Learned estimates of DFT results for materials that may not exist (not simulated directly):

1. NH₄GeF₃ (space group I4/mmm): ML-hybrid DFT (HSE06) estimated bandgap 4.8 eV